Neither calculated nor measured, every value below is a machine-learned model's estimate of what the named method would find. Some random noise has been added.

Turning to a vacancy left by a missing Al atom and one Na atom in an interstitial position side by side in Al2O3 (R-3c), the ML-estimated HSE06 pair dissociation energy (energy needed to split the neutral pair into isolated neutral defects) amounts to 9.5 eV.
Property: pair binding energy; system: the Nb_W substitutional defect as a nearest neighbour of an extra Cu atom on the monolayer in monolayer WS2 (remark: all defects neutral); ML-estimated HSE06 value: 1.93 eV.
ML-estimated HSE06 puts the defect-pair binding energy for an interstitial Cl atom with the In_Ga substitutional defect as its nearest neighbour in zinc-blende GaAs (remark: all defects neutral) at about 0.1 eV.
Method: ML-estimated HSE06; property: binding energy (neutral pair relative to its separate neutral parts, positive if bound); structure: InGaZnO4 containing Ag at an interstitial site and one Li atom in an interstitial position as nearest neighbours; value: 0.9 eV.
